Machine-learning estimates, not calculations

## zinc-blende InP, complex of a Cd_In substitution and Ga on the P site
estimated HSE06 results
remark: shallow levels aren't counted
transition level above valence band (-1/-2): 1.26 eV